Surrogate-model predictions for possibly hypothetical materials (not simulated directly)

C4H5O4NS [P-1]
functional: ML-HSE06
predicted bandgap: 4.5 eV

amorphous FeNbTaP (atomic ratio Fe:Nb:Ta:P = 79:6:4:11)
functional: ML-r²SCAN
remark: a learned potential made the glass
density ρ: 8.0 g/cc

amorphous Ni90Y10 oxide
functional: ML-r²SCAN+rVV10
remark: a learned potential made the glass
E-modulus: 104 GPa

Ag9BiP4O16 [P21212]
functional: ML-r²SCAN+rVV10
predicted bandgap: 1.3 eV

Ga(010)/Ti2N(110) (anti-rutile type) interface
functional: ML-r²SCAN+rVV10
remark: this method failed a lab check
work of separation: 2.9 J/m^2

O-terminated diamond(111)–NbB interface
functional: ML-r²SCAN
interface energy: -4.4 J/m^2

Sr2NpPuO6 [P21/c]
functional: ML-r²SCAN+U+rVV10
shear modulus: 55 GPa

AuScO3 [Cmmm]
functional: ML-r²SCAN
incompressibility: 159 GPa

RaGaInSe4 [P4/nbm]
functional: ML-r²SCAN+rVV10
remark: without LO-TO splitting
highest Γ-point phonon frequency: 276 cm-1

ZnTaN2 [P63mc], Ta_N–N_Ta double antisite, charge: 0
functional: ML-r²SCAN
formation energy of a pair of neighbouring anti-site defects: 8.2 eV

Mg5Ru (001) surface [C2/m]
functional: ML-r²SCAN
surface energy: 0.8 J/m^2

Nb2O5 [C2/c], F on O's site
functional: ML-HSE06
remark: further charges may be stable
charge-state transition level (+/0) referenced to the VBM: 3.6 eV